Estimates for ideal, clean interfaces

We ran estimated r²SCAN+rVV10 on the cubic nickel disilicide (110)/cubic Co2MnSi(110) interface and found that its work per unit area to separate the interface into two free surfaces is 4.03 J m-2. We ran estimated r²SCAN+rVV10 on Pm-3m ScPt3(110) on R-3m AgInO2(01-12) (remark: this method failed a lab check: work of separation) and found that its work per unit area to separate the interface into two free surfaces is 1.9 J m-2. When the cubic rubidium chloride (100)/cubic potassium hexachloroplatinate (100) interface is calculated with estimated r²SCAN+rVV10, the work per unit area to separate the interface into two free surfaces is 0.19 J m-2. When the hexagonal zirconium(10-10)/tetragonal indium(001) interface is calculated with estimated r²SCAN+rVV10, the work per unit area to separate the interface into two free surfaces is 2.52 J m-2. We ran estimated r²SCAN+rVV10 on TiN(001) on Ta-ended Ta2N(10−11) (ε-Fe2N structure) (remark: this method has passed no lab check, and failed one on pairs that react) and found that its reversible work per unit area to separate the interface into two free surfaces is 2.77 J m-2. We ran estimated r²SCAN+rVV10 on the orthorhombic tungsten ditelluride (001)/hexagonal molybdenum ditelluride (0001) interface (remark: this method failed a lab check: work of separation) and found that its work per unit area to separate the interface into two free surfaces is 0.31 J m-2. When the cubic Co2FeSi(110)/orthorhombic InGaN2(100) [wurtzite (11-20)] interface is calculated with estimated r²SCAN+rVV10 (remark: this method failed a lab check: work of separation), the work per unit area to separate the interface into two free surfaces is 2.75 J m-2. We ran estimated r²SCAN+rVV10 on the orthorhombic nickel monosilicide (001)/hexagonal tantalum diboride (10-11) interface and found that its work per unit area to separate the interface into two free surfaces is 2.56 J m-2.